crystal  space group  method  result
Zr15Pa3Sn3Sb10  R-3m, rhombohedral  ML-r2SCAN  plasmonic quality −ε1/ε2 at 633 nm 0.02
BaNaTeCl  P4/nmm  ML-r²SCAN + spin-orbit coupling  r2SCAN gap with the coupling 2.50 eV
Zr9Fe9Te9Pd4  P-62m, hexagonal  ML-r2SCAN  least unscreened plasma energy over polarisations 0.80 eV
InSnSbPo  R3m  ML-r²SCAN+rVV10  vibrational free energy (1000 K) -555 meV/atom
Y3Hf3Ga9Fe16Ru  R-3m, rhombohedral  ML-OFR2  states at Fermi level 0.68 per eV per atom
Li2Ni3(VO4)2(OH)2  C2/m, monoclinic  ML-HSE06  electronic polarisability 21.5 Å³ per formula unit
GaSi3N5  P-6, hexagonal  ML-r2SCAN  mean sound speed 6.18 km/s
BaThN2  P63/mmc  ML-r²SCAN shifted to the HSE06 gap  refractive index at long wavelengths 2.70